# Learned estimates of DFT results for known or invented materials (not first-principles results)

According to ML-r²SCAN+rVV10, the Sn (101)/single-layer HfSe2 junction has an unrelaxed work of adhesion of 0.39 J/m².

At the ML-r²SCAN+rVV10 level, the TiS2/single-layer HfSe2 junction shows an unrelaxed work of adhesion of 0.24 J/m².

According to ML-r²SCAN+rVV10, monolayer InSe on Ru(11-20) has an unrelaxed work of adhesion of 4.27 J/m².

At the ML-r²SCAN+rVV10 level, monolayer Sb2Te3 on HfTe2 shows an unrelaxed work of adhesion of 0.25 J/m².

According to ML-r²SCAN+rVV10, the Ni (100)/single-layer α-In2Se3 (octahedral In down) junction has an unrelaxed work of adhesion of 4.27 J/m².

At the ML-r²SCAN+rVV10 level, the Cu (110)/single-layer WSi2N4 junction shows an unrelaxed work of adhesion of 0.50 J/m².

At the ML-r²SCAN+rVV10 level, the Cr (110)/single-layer BiOBr junction shows an unrelaxed work of adhesion of 0.90 J/m².

According to ML-r²SCAN+rVV10, the Mo (110)/single-layer WSSe (S side down) junction has an unrelaxed work of adhesion of 1.61 J/m².